Calculated results with some random noise added

monoclinic hafnium oxide (space group P2_1/c), Li-Al pair (Li(i)–Al(Hf)) by approximate HSE06 => binding energy (positive if they attract) (Al_Hf(-1) + Li_i(+1) → Al_Hf–Li_i(0)) 1.08 eV